Estimates, from a fitted model

# ML-estimated lattice constant a [Å]; ML-estimated Debye temperature [K]; ML-estimated incompressibility [GPa]; ML-estimated thermal conductivity [W/mK]
MgGeAs2 (I-42d): 5.97, 296, 63, 8.3
Sr2LaO4 (I4/mmm, #139): 4.45, 369, 90, 2.02
Zr0.04Nb0.96 (Im-3m): 3.46, 269, 170, 34.8
Nb0.7Ce0.3B2 (P6/mmm): 4.48, 743, 230, 43.8
NdCd3P3 (P63/mmc, #194): 4.24, 272, 62, 2.75
Zr2Ni3Si (P63/mmc, #194): 5.54, 418, 170, 9.7
CaSi2Ru2 (I4/mmm): 4.15, 379, 120, 24.9
Fe0.38Pb0.43As2.19Te0.8Se3.2 (R-3m, #166): 4.18, 204, 41, 0.85